Machine-learning estimates, not calculations

Formula	Method	Remark	Interface separation energy [J/m^2]
Pm-3n V3Sn(100) on Fm-3m Al(100)	ML-r²SCAN+rVV10	-	2.84
SrGa₂Te₄ (010) with a Mo₂C (101) overlayer	ML-r²SCAN+rVV10	this method failed a lab check: work of separation	1.58
PbS (111) with a BaMg₂Sb₂ (0001) overlayer	ML-r²SCAN+rVV10	-	0.57
I4/mmm NbPd3(001) on Pnma HfSi(110)	ML-r²SCAN+rVV10	-	3.68
Mo₃Ga (100) with a Mo₃Ge (100) overlayer	ML-r²SCAN+rVV10	-	5.3
Fm-3m Ag(100) on Pm-3m CoAl(111)	ML-r²SCAN+rVV10	-	2.65
Ni₃Sn₄ (001) with a TiB₂ (101̄2) overlayer	ML-r²SCAN+rVV10	-	3.15
CaF₂ (110) with an ErMg (111) overlayer	ML-r²SCAN+rVV10	this method failed a lab check: work of separation	0.98
Sr₃V₂O₈ (011̄2) with a KCl (110) overlayer	ML-r²SCAN+rVV10	-	0.46
Ti₂InN (0001) with a body-centered cubic W (100) overlayer	ML-r²SCAN+rVV10	-	5.1
GaP (111)A with a CoPt (101) overlayer	ML-r²SCAN+rVV10	this method failed a lab check: work of separation	2.13
Pm-3m NbRh3(100) on P4/nmm Ta2Se(001)	ML-r²SCAN+rVV10	-	1.68
P63/mmc K3Bi(10-11) on R-3m CuRhO2(01-12)	ML-r²SCAN+rVV10	-	1.17
CeO₂ (111) with a K₃As (0001) overlayer	ML-r²SCAN+rVV10	-	0.65
PtGe₂ (110) with a PdHg (111) overlayer	ML-r²SCAN+rVV10	-	2.25
Ru₄Si₃ (001) with a Pd₇Se₄ (110) overlayer	ML-r²SCAN+rVV10	-	3.1